# Output of a DFT surrogate for possibly hypothetical materials

Formula  Space group  System  Method  Median speed (heat carriers) [km/s]
InScS2  C2/m  for T = 300 K  ML-r2SCAN+rVV10  2.22
LaCr2InO6  R3  at 300 K  ML-r2SCAN+U  3.29
Ge4SeTe3  P-1  at 300 K  ML-r2SCAN+rVV10  1.51
Al2SnS4F2  Pnma  for T = 300 K  ML-r2SCAN meta-GGA  2.63
TmZnSbS  R-3m  for T = 300 K  ML-r2SCAN+rVV10  1.76
YAu3S3  Im-3  for T = 300 K  ML-r2SCAN+rVV10  1.179
YAsN4  P21/m  at 300 K  ML-r2SCAN meta-GGA  3.24
CaGaS2Cl  C2/m  for T = 300 K  ML-r2SCAN+U  2.37